None of the values below was calculated or measured; each is a machine-learned estimate of what the named method would yield. Some random noise has been added.

Modelling RuAl(110)/Mg-ended cubic perovskite-type KMgF3(001) with 7.4 S atoms per square nanometre between film and substrate (remark: this method failed a lab check: a work of adhesion's change between two substrates) with ML-r2SCAN+rVV10, one finds that the work of separation (relaxed, with the impurity staying on whichever surface gives the lower energy) is 0.4 J/m².
We report the ML-HSE06 defect-pair binding energy for a complex of N at an interstitial site and substitutional Bi on the B site at nearest-neighbour separation in BAs (F-43m) (remark: all defects neutral) as 1.3 eV.
When an interstitial O atom immediately neighbouring the Pd_i defect in SiGe, ordered as zinc blende (the real alloy is random) is treated with ML-HSE06, the pair binding energy (neutral charge states, negative if unbound) is 0.87 eV.
[ML-HSE06] The defect binding energy (pair and separate parts all uncharged, positive means bound) for Li at an interstitial site directly beside one Pd atom in an interstitial position in Si2N2O (Cmc21) is about 1.6 eV.
Q: What is the ML-HSE06 neutral complex binding energy for Al at an interstitial site in the first coordination shell of substitutional Sb on the Ga site in GaAs (F-43m)? A: 0.52 eV.
Question: For Sc at an interstitial site sitting between the Hf5Si3 film and the Ge(110) surface (remark: an idealized interface), what is the interface segregation energy in ML-r2SCAN? Answer: -2.5 eV.
In ML-HSE06, the neutral complex binding energy associated with a single Sc interstitial in the first coordination shell of one S atom in place of a host Si atom in Si is 1.29 eV.
For the Sn(100)/MnP-type PtSi(210) interface after the addition of 0.33 ML of N (remark: not checked against measurements), the separation energy per unit area (after relaxation, impurity kept on the side that minimizes the energy) at the ML-r2SCAN level of theory is about 1.2 J/m².
Here the neutral-state binding energy for SiGe, ordered as zinc blende (the real alloy is random) containing Cr on the Si sublattice and one Sr atom in place of a host Ge atom as nearest neighbours is given by ML-HSE06 as 2.44 eV.
